Surrogate-model predictions

{"compound": "α-quartz SiO2", "space_group": "P3221", "system": "Li on Si's site next to S on O's site", "method": "ML-predicted HSE06", "remark": "shallow levels aren't counted", "0/-1 level relative to the VBM [eV]": 2.79}
{"compound": "monoclinic HfO2", "system": "vacancy on the O sublattice adjacent to the Fe-on-Hf substitution", "method": "ML-HSE06", "remark": "shallow levels aren't counted", "transition level above valence band (+2/+1) [eV]": 0.64}